# Estimates from a network trained on simulations for possibly hypothetical materials (not simulated directly)

Calculations on tetragonal InNi2Pr2 (P4/mbm, tetragonal) with ML-r²SCAN yield an imaginary part of the interband dielectric function at 1.25 eV of 30.5.
Calculations on tetragonal Co2PdY3 (P4/mmm, tetragonal) with ML-r²SCAN yield an imaginary part of the interband dielectric function at 1.25 eV of 16.5.
With ML-r²SCAN, we obtain for cubic CeMgNi4 (F-43m, cubic) an imaginary part of the interband dielectric function at 1.25 eV of 47.1.
With ML-r²SCAN, we obtain for orthorhombic Co3Fe4Ir8Sc15 (Cmmm, orthorhombic) an imaginary part of the interband dielectric function at 1.25 eV of 29.8.
Calculations on hexagonal AlCCrMn (P63mc, hexagonal) with ML-r²SCAN yield an imaginary part of the interband dielectric function at 1.25 eV of 27.0.
With ML-r2SCAN+rVV10, we obtain for tetragonal ordered BaGe1.5Sn0.5Bi2 (P-4m2, tetragonal) an imaginary part of the interband dielectric function at 1.25 eV of 19.4.
Calculations on orthorhombic Ge3KMn5 (Cmcm, orthorhombic) with ML-r²SCAN yield an imaginary part of the interband dielectric function at 1.25 eV of 19.7.
Calculations on tetragonal HfIn4Te3 (I4/mmm, tetragonal) with ML-r²SCAN yield an imaginary part of the interband dielectric function at 1.25 eV of 23.2.
Calculations on monoclinic Fe3P3Pd2Si (C2/m, monoclinic) with ML-r²SCAN yield an imaginary part of the interband dielectric function at 1.25 eV of 27.8.
With ML-r²SCAN, we obtain for tetragonal Hf3Pt12Sc (P4/mmm, tetragonal) an imaginary part of the interband dielectric function at 1.25 eV of 14.7.
Calculations on tetragonal CoGe3Ir (I4mm, tetragonal) with ML-r²SCAN yield an imaginary part of the interband dielectric function at 1.25 eV of 24.4.
With ML-r²SCAN, we obtain for Sc3AuMg2 (P63/mmc) an imaginary part of the interband dielectric function at 1.25 eV of 22.9.
Calculations on tetragonal Ca12In9Ni4Y4Zn3 (P4/mmm, tetragonal) with ML-r²SCAN yield an imaginary part of the interband dielectric function at 1.25 eV of 27.2.
Calculations on monoclinic Ca2GeRhSn (C2/m, monoclinic) with ML-r²SCAN yield an imaginary part of the interband dielectric function at 1.25 eV of 17.0.
Calculations on IrPd2Sn4 (P-43m) with ML-r²SCAN yield an imaginary part of the interband dielectric function at 1.25 eV of 20.5.
Calculations on tetragonal PuRu2Si2 (I4/mmm, tetragonal) with ML-r²SCAN yield an imaginary part of the interband dielectric function at 1.25 eV of 21.7.
With ML-r²SCAN, we obtain for trigonal Au3Cu5MgMnZn7 (P3m1, trigonal) an imaginary part of the interband dielectric function at 1.25 eV of 26.2.
With ML-r²SCAN, we obtain for Ca2SiBiB (I-4m2) an imaginary part of the interband dielectric function at 1.25 eV of 12.6.
Calculations on tetragonal Au4Ba8Pt (P4/mmm, tetragonal) with ML-r²SCAN yield an imaginary part of the interband dielectric function at 1.25 eV of 21.7.
Calculations on tetragonal GaGeNi5 (P4/mmm, tetragonal) with ML-r²SCAN yield an imaginary part of the interband dielectric function at 1.25 eV of 48.0.
With ML-r²SCAN, we obtain for triclinic Ba2Zn2Zr3 (P1, triclinic) an imaginary part of the interband dielectric function at 1.25 eV of 29.3.
Calculations on rhombohedral La3Pt8Sr (R3m, rhombohedral) with ML-r²SCAN yield an imaginary part of the interband dielectric function at 1.25 eV of 35.3.
Calculations on trigonal HfPd2Y4 (P-31m, trigonal) with ML-r²SCAN yield an imaginary part of the interband dielectric function at 1.25 eV of 26.0.
With ML-r²SCAN, we obtain for orthorhombic BaCu8Ga7Mg8Pd8 (Cmm2, orthorhombic) an imaginary part of the interband dielectric function at 1.25 eV of 26.8.